Estimates from a network trained on simulations for real and hypothetical materials (not simulated directly)

crystal, method, remark, modulus of elasticity [GPa]
amorphous Ti59Bi34Ge7 oxide, ML-r2SCAN+rVV10, a learned potential made the glass, 85
amorphous N63Si37 at 3.029 g/cm³, ML-r2SCAN+rVV10, a learned potential made the glass, 274